ML estimates (not calculations):

Calculations on amorphous Si28Ta7O48.1N16.9 with ML-r²SCAN (remark: a learned potential made the glass) yield a predicted band gap Eg including band-tail states of 2.49 eV.
With ML-r2SCAN+D3, we obtain for amorphous germanium-silicon-tellurium (20 at.% Ge, 42 at.% Si and 38 at.% Te) (remark: a learned potential made the glass) a predicted band gap (tail states excluded) of 1.22 eV.
With ML-HSE, we obtain for amorphous Si27Mg9.5O63.5 (remark: a learned potential made the glass) a predicted band gap Eg including band-tail states of 5.58 eV.
With ML-r2SCAN+D3, we obtain for amorphous germanium-silicon-antimony-sulfur (6 at.% Ge, 14 at.% Si, 25 at.% Sb and 55 at.% S) (remark: a learned potential made the glass) a predicted band gap (tail states excluded) of 2.02 eV.
With ML-r2SCAN+D3, we obtain for amorphous germanium-tellurium-selenium (18 at.% Ge, 35 at.% Te and 47 at.% Se) (remark: a learned potential made the glass) a predicted band gap (tail states excluded) of 1.30 eV.
With ML-r²SCAN, we obtain for amorphous As oxynitride with 28% N (remark: a learned potential made the glass) a predicted band gap Eg including band-tail states of 2.41 eV.
With ML-HSE, we obtain for amorphous As93Sc7 oxide (remark: a learned potential made the glass) a predicted band gap Eg including band-tail states of 4.43 eV.
Calculations on amorphous Si18.1Ta13.1O68.8 with ML-r²SCAN (remark: a learned potential made the glass) yield a predicted band gap Eg including band-tail states of 4.05 eV.
Calculations on amorphous Ta62Si38 oxynitride with 28% N with ML-r²SCAN (remark: a learned potential made the glass) yield a predicted band gap Eg including band-tail states of 2.53 eV.
With ML-HSE, we obtain for amorphous germanium-antimony-selenium (49 at.% Ge, 8 at.% Sb and 43 at.% Se) (remark: a learned potential made the glass) a predicted band gap (tail states excluded) of 1.61 eV.
With ML-r²SCAN, we obtain for amorphous Si81Sc15Ta4 oxide (remark: a learned potential made the glass) a predicted band gap Eg including band-tail states of 4.43 eV.
With ML-HSE, we obtain for amorphous arsenic-antimony-tellurium (47 at.% As, 13 at.% Sb and 40 at.% Te) (remark: a learned potential made the glass) a predicted band gap (tail states excluded) of 1.32 eV.
Calculations on amorphous Si32.3Sc1.4Al1O59.4N5.9 with ML-r²SCAN (remark: a learned potential made the glass) yield a predicted band gap Eg including band-tail states of 4.01 eV.
Calculations on amorphous germanium-silicon-selenium-sulfur (10 at.% Ge, 12 at.% Si, 55 at.% Se and 23 at.% S) with ML-HSE (remark: a learned potential made the glass) yield a predicted band gap (tail states excluded) of 2.66 eV.
Calculations on amorphous gallium-germanium-antimony (8 at.% Ga, 12 at.% Ge and 80 at.% Sb) with ML-r2SCAN+D3 (remark: a learned potential made the glass) yield a predicted band gap (tail states excluded) of 1.06 eV.
Calculations on amorphous germanium-antimony-sulfur (25 at.% Ge, 27 at.% Sb and 48 at.% S) with ML-r2SCAN+D3 (remark: a learned potential made the glass) yield a predicted band gap (tail states excluded) of 1.50 eV.
With ML-HSE, we obtain for amorphous Al44Ta25La22Si9 oxide (remark: a learned potential made the glass) a predicted band gap Eg including band-tail states of 5.27 eV.
Calculations on amorphous Ge31Se49Te20 with ML-HSE (remark: a learned potential made the glass) yield a predicted band gap (tail states excluded) of 1.82 eV.
With ML-HSE, we obtain for amorphous Ta26.3Y3.2O70.5 (remark: a learned potential made the glass) a predicted band gap Eg including band-tail states of 4.56 eV.
Calculations on amorphous Si31.1Sc5.5O49.5N14 with ML-r²SCAN (remark: a learned potential made the glass) yield a predicted band gap Eg including band-tail states of 3.39 eV.
Calculations on amorphous Ge24As16Si12S30Se18 with ML-r2SCAN+D3 (remark: a learned potential made the glass) yield a predicted band gap (tail states excluded) of 1.75 eV.
With ML-HSE, we obtain for amorphous Ge21Si14S65 (remark: a learned potential made the glass) a predicted band gap (tail states excluded) of 3.12 eV.
With ML-r²SCAN, we obtain for amorphous La58Si42 oxynitride with 24% N (remark: a learned potential made the glass) a predicted band gap Eg including band-tail states of 3.25 eV.
With ML-r²SCAN, we obtain for amorphous Si30.4Ti3.1Mg1.4O57.9N7.2 (remark: a learned potential made the glass) a predicted band gap Eg including band-tail states of 2.55 eV.
Calculations on amorphous silicon-antimony-tellurium-sulfur (40 at.% Si, 6 at.% Sb, 26 at.% Te and 28 at.% S) with ML-HSE (remark: a learned potential made the glass) yield a predicted band gap (tail states excluded) of 2.14 eV.
Calculations on amorphous germanium-antimony-selenium (16 at.% Ge, 10 at.% Sb and 74 at.% Se) with ML-HSE (remark: a learned potential made the glass) yield a predicted band gap (tail states excluded) of 2.12 eV.
Calculations on amorphous Si15.4Y14.6Al4.9Sr2.6O62.5 with ML-r²SCAN (remark: a learned potential made the glass) yield a predicted band gap Eg including band-tail states of 4.56 eV.
With ML-r²SCAN, we obtain for amorphous Si24.2Mg13.6O62.1 (remark: a learned potential made the glass) a predicted band gap Eg including band-tail states of 4.35 eV.
With ML-r2SCAN+D3, we obtain for amorphous germanium-silicon-tellurium-selenium (20 at.% Ge, 51 at.% Si, 11 at.% Te and 18 at.% Se) (remark: a learned potential made the glass) a predicted band gap (tail states excluded) of 1.44 eV.
Calculations on amorphous Ta41Si37Ti22 oxynitride with 25% N with ML-HSE (remark: a learned potential made the glass) yield a predicted band gap Eg including band-tail states of 3.23 eV.
Calculations on amorphous Al27.4Si12.3O49.4N10.9 with ML-HSE (remark: a learned potential made the glass) yield a predicted band gap Eg including band-tail states of 4.47 eV.
Calculations on amorphous Si24.4Ta7.7O67.9 with ML-HSE (remark: a learned potential made the glass) yield a predicted band gap Eg including band-tail states of 5.42 eV.